NaRh [#187] / ML-r2SCAN / width of hyperbolic range 0.90 eV
Mg3Rh4As4 [Immm] / ML-r2SCAN / width of hyperbolic range 0.00 eV
Ac5Se5S2 [C2/m] / ML-r2SCAN+rVV10 / width of hyperbolic range 0.37 eV
Al3Zn9B8 [Pmmm] / ML-r2SCAN / width of hyperbolic range 0.19 eV
Ni2SnGe [#14] / ML-r2SCAN / width of hyperbolic range 0.00 eV
ScTe2 [#12] / ML-r2SCAN+rVV10 / width of hyperbolic range 0.00 eV
Po2As [#190] / ML-r2SCAN / width of hyperbolic range 0.00 eV
LiAl12NiIr [#35] / ML-r2SCAN / width of hyperbolic range 0.00 eV
Hf2P2TeSe [#44] / ML-r2SCAN / width of hyperbolic range 0.00 eV
Ag2AuCu [#123] / ML-r2SCAN / width of hyperbolic range 0.00 eV
Y3Mg3Ru2Ag [P-62m] / ML-r2SCAN / width of hyperbolic range 0.00 eV
Ti2IrPdC [#147] / ML-r2SCAN / width of hyperbolic range 0.00 eV